# A fitted model's guesses for materials that may not exist

| formula | space group | case | method | remark | result |
|---|---|---|---|---|---|
| rubidium strontium iodide RbSrI₃ | Cmcm | (100) face, from the bulk band edges | ML-r2SCAN+rVV10 | - | valence band maximum below the vacuum level 6.30 eV |
| strontium platinum tin oxide Sr₂PtSnO₆ | C2/m | - | ML-DFT (r2SCAN) | without LO-TO splitting | highest-frequency Γ mode without LO–TO splitting 737 1/cm |
| lithium lanthanum carbide Li₂La₃C | I4/mmm | - | ML-DFT (r2SCAN) | - | E_f -0.04 eV per atom |
| iron selenide FeSe | P4₂/m | iron diffusing interstitially, ion charge: 2, path: the easiest | ML-HSE06 on a learned potential's paths | - | migration energy 0.69 eV |